{"compound": "orthorhombic Sr5Sb4(100)", "space_group": "#64", "method": "ML-r²SCAN+rVV10", "surface formation energy [J/m^2]": 0.73}
{"compound": "Ti7Pt6", "space_group": "R-3m", "system": "(0001) surface", "method": "ML-DFT-r2SCAN", "surface formation energy [J/m^2]": 1.89}
{"compound": "NiPdSn2", "space_group": "Cmcm", "system": "(151) surface", "method": "ML-DFT-r2SCAN", "surface formation energy [J/m^2]": 1.05}
{"compound": "orthorhombic ZrAl2C3(103)", "space_group": "#71", "method": "ML-DFT-r2SCAN", "surface formation energy [J/m^2]": 1.36}
{"compound": "monoclinic AgGa2AsSe2(001)", "space_group": "#5", "method": "ML-DFT-r2SCAN", "surface formation energy [J/m^2]": 0.40}
{"compound": "Ba2Au4BiSb3", "space_group": "P-4m2", "system": "(112) surface", "method": "ML-r²SCAN+rVV10", "surface formation energy [J/m^2]": 0.64}
{"compound": "rhombohedral Ni9Ag17Sb(10-11)", "space_group": "#160", "method": "ML-DFT-r2SCAN", "surface formation energy [J/m^2]": 1.09}
{"compound": "rhombohedral Sn2SbAs(11-20)", "space_group": "#166", "method": "ML-r²SCAN+rVV10", "surface formation energy [J/m^2]": 0.59}